Estimates for ideal, clean interfaces

ML-estimated r²SCAN+rVV10 run on Ni3C (10-14)/cubic GaN (100) interface (remark: this method failed a lab check: work of separation) finished: work of interfacial separation = 4.12 J m-2
ML-estimated r²SCAN+rVV10 run on NbB2 (0001)/Pd7Se4 (110) interface finished: work of interfacial separation = 4.05 J m-2